Estimates for ideal, clean interfaces

Task: estimate the surrogate r²SCAN+rVV10 result for MgCu₂(111) (Fd-3m)/KSnAs(10-10) (P6₃mc) (remark: this method failed a lab check: work of separation).
Answer: interfacial work of separation 1.3 J/m²

Q: What does surrogate r²SCAN+rVV10 give for Pm-3m ZrRu(110) on Pm-3m NdZn(111)?
A: The interfacial work of separation is 2.9 J/m².

Task: estimate the surrogate r²SCAN+rVV10 result for HfB₂(11-20) (P6/mmm)/Pt(111) (Fm-3m).
Answer: interfacial work of separation 5.6 J/m²

Q: What does surrogate r²SCAN+rVV10 give for B(01-12) (R-3m)/InSe(0001) (P6₃/mmc)?
A: The interfacial work of separation is 1.9 J/m².

Task: estimate the surrogate r²SCAN+rVV10 result for Pt(110) (Fm-3m)/Ta₅B₆(010) (Cmmm).
Answer: interfacial work of separation 5.4 J/m²

Task: estimate the surrogate r²SCAN+rVV10 result for Fm-3m MgO(100) on P63/mmc YSF(0001).
Answer: interfacial work of separation 0.7 J/m²

Task: estimate the surrogate r²SCAN+rVV10 result for Cmmm Ta5B6(010) on Pa-3 MgTe2(100) (remark: this method failed a lab check: work of separation).
Answer: interfacial work of separation 1.3 J/m²

Q: What does surrogate r²SCAN+rVV10 give for P63mc CdS(10-10) on R-3m KYS2(0001)?
A: The interfacial work of separation is 0.4 J/m².